Learned estimates of DFT results for real and hypothetical materials (not simulated directly)

amorphous Ti71Nb25Hf4 oxide | ML-r2SCAN+rVV10 (remark: a learned potential made the glass) | formation energy: -3.19 eV/atom
amorphous 78.3Al2O3–7.5B2O3–11.3ZnO–2.8Y2O3 (mol%) | ML-r2SCAN+rVV10 (remark: a learned potential made the glass) | formation energy: -3.11 eV/atom
a-Si0.46Sr0.46Sc0.08O0.6N0.6 | ML-r2SCAN+rVV10 (remark: a learned potential made the glass) | formation energy: -2.24 eV/atom
amorphous 48.8TiO2–16.3B2O3–18.6SnO2–16.3MgO (mol%) | ML-r2SCAN+rVV10 (remark: a learned potential made the glass) | formation energy: -2.80 eV/atom
amorphous Si62Ge28Zr10 oxide | ML-r2SCAN+rVV10 (remark: a learned potential made the glass) | formation energy: -2.67 eV/atom
Hf36B31Mo14Cu19 metallic glass | ML-r2SCAN meta-GGA (remark: a learned potential made the glass) | formation energy: -0.24 eV/atom
amorphous Cu34Fe27Ta27Zr12 | ML-r2SCAN meta-GGA (remark: a learned potential made the glass) | formation energy: 0.14 eV/atom
a-In12Te69Se19 | ML-r2SCAN+rVV10 (remark: a learned potential made the glass) | formation energy: -0.05 eV/atom
amorphous Si81Al10Y9 oxynitride with 34% N | ML-r2SCAN+rVV10 (remark: a learned potential made the glass) | formation energy: -2.34 eV/atom
a-Ge56Se27Sn17 | ML-r2SCAN+rVV10 (remark: a learned potential made the glass) | formation energy: -0.04 eV/atom
amorphous Ni78Hf15Mo7 | ML-r2SCAN meta-GGA (remark: a learned potential made the glass) | formation energy: -0.13 eV/atom
a-Si22Te7As7Se64 | ML-r2SCAN+rVV10 (remark: a learned potential made the glass) | formation energy: -0.26 eV/atom
amorphous 56La2O3–27.5Al2O3–16.5HfO2 (mol%) | ML-r2SCAN+rVV10 (remark: a learned potential made the glass) | formation energy: -3.60 eV/atom
amorphous 23.5Al2O3–43.2ZrO2–33.3HfO2 (mol%) | ML-r2SCAN+rVV10 (remark: a learned potential made the glass) | formation energy: -3.53 eV/atom
amorphous Hf56Si35Al9 oxynitride with 41% N | ML-r2SCAN+rVV10 (remark: a learned potential made the glass) | formation energy: -2.55 eV/atom
amorphous 51.8TiO2–17.6Na2O–30.6SiO2 (mol%) | ML-r2SCAN+rVV10 (remark: a learned potential made the glass) | formation energy: -3.01 eV/atom
a-Si0.92Zr0.08O0.959N0.694 | ML-r2SCAN+rVV10 (remark: a learned potential made the glass) | formation energy: -2.11 eV/atom
amorphous Ge32Ag7Te34Se27 | ML-r2SCAN+rVV10 (remark: a learned potential made the glass) | formation energy: -0.03 eV/atom
a-Zr31N49H20 (3.070 g/cm3) | ML-r2SCAN+rVV10 (remark: a learned potential made the glass) | formation energy: -1.11 eV/atom
amorphous Al64Si17Y10La9 oxide | ML-r2SCAN+rVV10 (remark: a learned potential made the glass) | formation energy: -3.30 eV/atom
a-Si0.78Zr0.22O1.042N0.639 | ML-r2SCAN+rVV10 (remark: a learned potential made the glass) | formation energy: -2.29 eV/atom
amorphous W64Zn36 oxide | ML-r2SCAN+rVV10 (remark: a learned potential made the glass) | formation energy: -2.13 eV/atom
Co70B19Fe8P3 metallic glass | ML-r2SCAN meta-GGA (remark: a learned potential made the glass) | formation energy: 0.00 eV/atom
a-La0.44Zr0.33Hf0.23O0.712N0.712 | ML-r2SCAN+rVV10 (remark: a learned potential made the glass) | formation energy: -2.64 eV/atom